Neural-network predictions for known or invented materials (not simulated directly)

C₂Ca₂GaN₅ [P3] by ML-DFT-r2SCAN → hole effective mass 1.85 m0
BH₃Se [Pmc2₁] by ML-r2SCAN+rVV10 → hole effective mass 1.66 m0
ordered Ba₀.₅Ca₂.₅As₂ [C2/m] by ML-r2SCAN+rVV10 → hole effective mass 0.55 m0
RbSnF5 [P4/mmm] by ML-DFT-r2SCAN → hole effective mass 7.0 m0
AsGaS₅Sr₂ [Cmc2₁] by ML-r2SCAN+rVV10 → hole effective mass 0.82 m0
C7H5ClB2O2 [P-1] by ML-r2SCAN+rVV10 → hole effective mass 5.0 m0
Cu₆GeMoS₈ [C222₁] by ML-DFT-r2SCAN → hole effective mass 1.22 m0
Ca₂O₄Pt [Pbam] by ML-DFT-r2SCAN → hole effective mass 1.93 m0
Ag₂Br₉Cs₃U [P-3m1] by ML-r2SCAN+U → hole effective mass 1.58 m0
CsF₆KTe [P3] by ML-DFT-r2SCAN → hole effective mass 11.6 m0
Se2In2Te3S [C2] by ML-HSE06 with spin-orbit coupling where it matters, averaged at 300 K, over all directions → avg. mh* at the HSE06 level 0.57 m0
As₂BaGaLi [C2/m] by ML-r2SCAN+rVV10 → hole effective mass 0.55 m0